Throughout this document, values are a machine-learned model's estimates of what the named functional would produce, not calculations or measurements. Some random noise has been added.

Result for the chlorine interstitial adjacent to the aluminum interstitial in GaAs, ML-estimated DFT-HSE06 level, E_bind for neutral pair from neutral constituents (positive if bound): 0.71 eV.
The value we adopt for the ML-estimated DFT-HSE06 association energy (> 0 is attractive) for neutral pair from neutral constituents of the vacancy–beryllium complex (v_{Mo}–Be_{Mo}) in molybdenite (MoS2) (P63/mmc) is 0.9 eV.
Checked the ML-estimated DFT-HSE06 binding energy (positive if they attract) (between neutral defects) for Na on Mo's site next to Sc on Mo's site in 2H-MoS2 (P63/mmc) and got 0.4 eV.
Question: For the tungsten-lithium pair (W_La–Li_i) in rhombohedral LaAlO3 (R-3c, #167), what is the pairing energy (isolated defects minus complex) for neutral defects in ML-estimated DFT-HSE06? Answer: about 2.7 eV.
As for an antimony-on-phosphorus substitution complexed with a boron-on-indium substitution in InP, the binding energy E$_b$ (neutral defects, energy released on pairing) with ML-estimated DFT-HSE06 comes out at about 0.7 eV.
In the ML-estimated DFT-HSE06 description of a strontium-for-aluminum substitution complexed with a fluorine-for-arsenic substitution (Sr_{Al}–F_{As}) in AlAs (aluminum arsenide), the pair binding energy for neutral defects (isolated defects minus complex) is 3.25 eV.
The predicted E_bind (> 0 is attractive) for neutral defects for a vacancy of S next to C on W's site in 2H-WS2 (P63/mmc), using ML-estimated DFT-HSE06, is 1.2 eV.
In ML-estimated DFT-HSE06, the pairing energy for neutral defects (energy cost of separating the pair) associated with the As-Ti pair (As_{N}–Tiᵢ) in 2H-aluminium nitride is about 1.36 eV.
Next is a vacancy of Cd next to interstitial B in zinc-blende CdTe (F-43m), where ML-estimated DFT-HSE06 puts the binding energy (positive if they attract) (between neutral defects) at 3.5 eV.
Result for an antimony-for-oxygen substitution complexed with a chlorine-for-oxygen substitution in beta-gallium oxide, ML-estimated DFT-HSE06 level, pair binding energy for neutral pair from neutral constituents (positive means attraction): 0.82 eV.
The binding energy (positive if they attract) (between neutral defects) obtained with ML-estimated DFT-HSE06 for the complex formed by a tin-for-germanium substitution and a nitrogen-for-oxygen substitution in quartz-type germanium(IV) oxide is 0.0 eV.
For a system consisting of a vacancy of S next to interstitial Ru in 2H-MoS2 (P63/mmc), the ML-estimated DFT-HSE06 pairing energy for neutral defects (positive means attraction) is 1.60 eV.
We report the ML-estimated DFT-HSE06 E_bind (neutral pair from neutral constituents, positive means attraction) for a complex of a substitutional antimony impurity at the nitrogen site and a substitutional sulfur impurity at the nitrogen site in zinc-blende boron nitride as about 0.66 eV.
The ML-estimated DFT-HSE06 functional places the E_bind (> 0 is attractive) for neutral defects for H on O's site next to interstitial H in hexagonal La2O3 (P-3m1) at about 2.69 eV.
The binding energy (positive if they attract) (between neutral defects) for a P dopant on an O site adjacent to an As dopant on an O site (P(O)–As(O)) in wurtzite BeO (No. 186), according to ML-estimated DFT-HSE06, is 2.5 eV.
